Properties predicted by machine learning for known or invented materials (not calculations).

| Crystal | Symmetry | Theory | C13 [GPa] |
|---|---|---|---|
| Ir₂Zn₃Sn₂ | P6₃/mmc | ML-DFT (r2SCAN) | 97 |